Q: What does ML-r2SCAN give for Be8Cu17SiNi35Ag7 (space group I-42m)?
A: The min. plasma freq. is 3.7 eV.

Task: estimate the ML-r2SCAN result for NdHf3Zn4Rh8 (space group C2/m).
Answer: interband imaginary permittivity ε″ at 0.5 eV 60